Machine-learning estimates for real and hypothetical materials (not simulated directly).

| Compound | Space group | Theory | Result |
|---|---|---|---|
| Al8SbAs7 | F-43m | ML-r2SCAN+rVV10, quasi-harmonic to first order | mean linear thermal expansion at 300 K by r2SCAN 4.4 10⁻⁶/K |
| Nd2Fe2SiB8Ir8 | C2/m | ML-DFT-r2SCAN | mean linear thermal expansion at 300 K 6.3 ppm/K |
| C24H26CuO4 | C2/m | ML-DFT-r2SCAN | mean linear thermal expansion at 300 K 21.3 ppm/K |
| IrC6 | P6/mmm | ML-r2SCAN+rVV10, quasi-harmonic to first order | mean linear thermal expansion at 300 K by r2SCAN 5.5 10⁻⁶/K |
| Bi2Te3 | I-4 | ML-r2SCAN+rVV10, quasi-harmonic to first order | mean linear thermal expansion at 300 K by r2SCAN 14.5 10⁻⁶/K |
| Sr3HfO5 | P-4n2 | ML-r2SCAN, quasi-harmonic to first order | mean linear thermal expansion at 300 K by r2SCAN 10.2 10⁻⁶/K |
| MoN2 | P63/mmc | ML-r2SCAN, quasi-harmonic to first order | mean linear thermal expansion at 300 K by r2SCAN 3.2 10⁻⁶/K |
| SrMnCuGe2 | C2 | ML-r2SCAN, quasi-harmonic to first order | mean linear thermal expansion at 300 K by r2SCAN 16.3 10⁻⁶/K |
| La8Te | P-62m | ML-r2SCAN, quasi-harmonic to first order | mean linear thermal expansion at 300 K by r2SCAN 12.8 10⁻⁶/K |
| Mg2VPt9 | P4/mmm | ML-r2SCAN, quasi-harmonic to first order | mean linear thermal expansion at 300 K by r2SCAN 9.9 10⁻⁶/K |
| NbCuSi | P-62m | ML-DFT-r2SCAN | mean linear thermal expansion at 300 K 8.5 ppm/K |
| Sr3AlC | Pm-3m | ML-r2SCAN, quasi-harmonic to first order | mean linear thermal expansion at 300 K by r2SCAN 14.4 10⁻⁶/K |
| LuVO3 | Pmmn | ML-r2SCAN+U | mean linear thermal expansion at 300 K 7.3 ppm/K |
| NbPdIr | R-3m | ML-r2SCAN, quasi-harmonic to first order | mean linear thermal expansion at 300 K by r2SCAN 8.2 10⁻⁶/K |
| Mg2GeSiP4 | I-4 | ML-r2SCAN, quasi-harmonic to first order | mean linear thermal expansion at 300 K by r2SCAN 4.4 10⁻⁶/K |
| BiAsO4 | C2/c | ML-DFT-r2SCAN | mean linear thermal expansion at 300 K 11.2 ppm/K |
| Pt3Zn7 | C2/m | ML-DFT-r2SCAN | mean linear thermal expansion at 300 K 14.7 ppm/K |
| TaTiSi4 | P6222 | ML-r2SCAN, quasi-harmonic to first order | mean linear thermal expansion at 300 K by r2SCAN 8.2 10⁻⁶/K |
| BaSr2O3 | P-3m1 | ML-r2SCAN, quasi-harmonic to first order | mean linear thermal expansion at 300 K by r2SCAN 13.5 10⁻⁶/K |
| Sc2GeTe3Pd3Se2 | P-1 | ML-r2SCAN, quasi-harmonic to first order | mean linear thermal expansion at 300 K by r2SCAN 13.0 10⁻⁶/K |
| Sc2Al2H3N3 | C2 | ML-DFT-r2SCAN | mean linear thermal expansion at 300 K 7.1 ppm/K |
| Y5CoGe11 | Amm2 | ML-r2SCAN, quasi-harmonic to first order | mean linear thermal expansion at 300 K by r2SCAN 13.0 10⁻⁶/K |
| Ca4Zn9Cd4S17 | P3c1 | ML-r2SCAN, quasi-harmonic to first order | mean linear thermal expansion at 300 K by r2SCAN 7.2 10⁻⁶/K |
| Sm4SeS3 | C2/m | ML-DFT-r2SCAN | mean linear thermal expansion at 300 K 11.1 ppm/K |
| CaZnOS | P63mc | ML-DFT-r2SCAN | mean linear thermal expansion at 300 K 10.7 ppm/K |
| Sc6P2Se3S | C2/m | ML-r2SCAN, quasi-harmonic to first order | mean linear thermal expansion at 300 K by r2SCAN 11.6 10⁻⁶/K |
| Fe5Co24 | I-43m | ML-r2SCAN, quasi-harmonic to first order | mean linear thermal expansion at 300 K by r2SCAN 11.7 10⁻⁶/K |
| Au2ZrTiO5 | R-3m | ML-r2SCAN, quasi-harmonic to first order | mean linear thermal expansion at 300 K by r2SCAN 4.1 10⁻⁶/K |
| Zr4Ni7Ge6 | Im-3m | ML-DFT-r2SCAN | mean linear thermal expansion at 300 K 11.1 ppm/K |
| Ca12V7TcO32 | P1 | ML-DFT-r2SCAN | mean linear thermal expansion at 300 K 9.8 ppm/K |
| La2NiAs2 | P63/mmc | ML-r2SCAN, quasi-harmonic to first order | mean linear thermal expansion at 300 K by r2SCAN 10.9 10⁻⁶/K |
| BeGaCoO4 | R3 | ML-r2SCAN, quasi-harmonic to first order | mean linear thermal expansion at 300 K by r2SCAN 4.4 10⁻⁶/K |